Rough figures, taken from calculations and perturbed at random

| Formula | Symmetry | Case | Functional | Remark | Result |
|---|---|---|---|---|---|
| α-aluminum(III) oxide | - | H_i–O_i complex | approximate HSE06 | the host may rearrange around H_i–O_i(-3) | transition level (-/3-) below Ec 1.16 eV |
| HfZrO4 | Pc | Si on Hf's site next to a vacancy of Zr, an ordered alloy | approximate HSE06 | Si_Hf–v_Zr(0) can rearrange into a lower defect; the host may rearrange around Si_Hf–v_Zr(0); the host may rearrange around Si_Hf–v_Zr(-1); Si_Hf–v_Zr can rearrange into a lower defect | acceptor level (0/-) below Ec 4.43 eV |
| m-zirconium(IV) oxide | - | In_Zr defect | approximate HSE06 | - | acceptor level (0/-) below Ec 4.8 eV |
| zinc-blende GaAs | F-43m | B on Ga's site next to Ga on As's site | approximate HSE06 | B_Ga–Ga_As(-2) can rearrange into a lower defect; B_Ga–Ga_As can rearrange into a lower defect | double acceptor level (-/2-) below Ec 0.61 eV |
| HfO2 (hafnium(IV) oxide) | Pca21 | Al_Hf–Y_Hf complex | approximate HSE06 | the host may rearrange around Al_Hf–Y_Hf(+2); the host may rearrange around Al_Hf–Y_Hf(+1) | double donor level (2+/+) below Ec 5.63 eV |